formula  symmetry  case  method  remark  result
CaCuGe  P2_13, no. 198  (100)-oriented surface  ML-r2SCAN  -  surface energy 0.94 J/m2
NaCrGeSe3  P2_1/m, no. 11  (001)-oriented surface  ML-r²SCAN+rVV10  -  ionization potential 4.13 eV
Sb2H24C28BrO11F7  P-1, no. 2  -  ML-r²SCAN+rVV10  -  electron effective mass 10.0 m_e
Ga/6H-SiC(0001) Schottky junction  -  -  ML-r2SCAN  -  interface energy 1.46 J/m²
Pd2Al3  P-3m1, no. 164  (01-13)-oriented surface  ML-r2SCAN  -  work function 4.52 eV
Ta(110) on SrSnO3(001) (orthorhombic perovskite structure)  -  -  ML-r²SCAN+rVV10 with HSE06 band edges  -  electron barrier -0.20 eV
amorphous Ge49As14Ga4S33  -  -  ML-r²SCAN with HSE06's shift  a learned potential made the glass; this method failed a lab check  predicted Tauc gap 0.64 eV
amorphous Si0.62Li0.29B0.09O1.52  -  -  ML-r2SCAN  a learned potential made the glass  static dielectric constant 5.10
amorphous Ti47La35Si18 oxide  -  -  ML-r²SCAN+rVV10  a learned potential made the glass  Young's modulus 93 GPa
LaGa0.25Sc0.75O3/PbHfO3 interface, (001) orientation, at the in-plane lattice constant of Ba0.5Ca0.5Hf0.5Ti0.5O3  -  -  an ML model of a dielectric-dependent hybrid+SOC  this method failed a lab check  hole barrier from the first layer into the second -0.80 eV
KCaAl3N4  P-1  -  ML-HSE06  -  predicted band gap 4.04 eV
Sn3Al/a-HfO2 stack  -  -  ML-r2SCAN  a learned potential made the glass  unrelaxed work of separation 1.16 J/m²
FePtSb2Te2  P2_1, no. 4  300 K  ML-r2SCAN  -  isotopically pure lattice thermal conductivity 9.9 W/(m K)
Tl2TiF6  P-3m1, no. 164  Ti vacancy diffusion, ion charge: 2, path: the easiest  ML-HSE06 on a learned potential's paths  -  migration barrier 1.80 eV
scandia (Sc2O3)  R-3c, no. 167  Al in an interstitial position  an ML model of the study of a defect (r²SCAN, against HSE06's band edges, with one trapped carrier's self-interaction removed)  further charges may be stable  defect's formation energy in mid-gap, under the growth that favours it -1.37 eV
R-3m Ca2AsI(10-14) on Fd-3m Si(110)  -  -  ML-r²SCAN+rVV10  this method failed a lab check  work of separation 1.01 J/m²
amorphous Al0.64Si0.22Sc0.14O1.61  -  -  an ML model of a learned potential  -  density 2.87 g/cm³
Dy3Pd2Zn3  Cmcm, no. 63  -  ML-r2SCAN  -  plasma frequency 3.21 eV
CoIrSn4  P4/mmm, no. 123  -  ML-r2SCAN  -  shear modulus 42.8 GPa
amorphous Si0.53Y0.44Al0.03O1.765  -  -  an ML model of a learned potential  -  density 3.65 g/cm³
hexagonal WC(10-10)/orthorhombic KO(010) interface, coincidence cell 2  -  -  ML-r²SCAN+rVV10  this method failed a lab check  work of separation 0.67 J/m²
Sr6Ti3Te16S4  P-3m1, no. 164  -  ML-r²SCAN+rVV10  -  plasma frequency 2.64 eV
ordered Hf2BiAs0.5P0.5  Pmm2, no. 25  -  ML-r²SCAN+rVV10  -  predicted band gap 0.00 eV
ScAsS3  Cmc2_1, no. 36  As vacancy diffusion, ion charge: 1, path: the easiest  ML-HSE06 on a learned potential's paths  -  migration barrier 1.00 eV
Pr3Bi4Te11RhPb  I-4, no. 82  -  ML-r²SCAN+rVV10  -  hole mass 0.86 m_e
a-SiO2/a-HfO2 interface with Al–Po oxide interlayer (cation ratio 50:50, total cation dose 10.9×10¹⁴ cm⁻²)  -  -  ML-r2SCAN  a learned potential made the glass; this method failed a lab check; the HfO2 is largely crystalline  threshold shift -0.600 V
amorphous Sb57Ge17Te14Se12  -  -  ML-r²SCAN with HSE06's shift  a learned potential made the glass; this method failed a lab check  predicted Tauc gap 0.27 eV
La4AsTe3  Pm  -  ML-r²SCAN+rVV10  -  bulk modulus 60 GPa
Ca2Ag2NiO2Se2  I4/mmm, no. 139  (001)-oriented surface, from the bulk band edges  ML-HSE06  -  ionization potential 5.89 eV
amorphous Co0.64Ge0.05Si0.19B0.12  -  -  ML-r2SCAN  a learned potential made the glass  density 7.64 g/cm³
cubic CdTe(110)/hexagonal Er(0001) interface  -  -  ML-r²SCAN+rVV10  this method failed a lab check  work of separation 1.94 J/m²
Zn2UO5  C2/c, no. 15  (110)-oriented surface  ML-r2SCAN  -  surface energy 0.73 J/m2